monoclinic Cs<sub>5</sub>YBi<sub>4</sub>Te<sub>10</sub> (cesium yttrium bismuth telluride) (space group No. 12)
functional: ML-r2SCAN meta-GGA
r2SCAN electronic dielectric constant: 9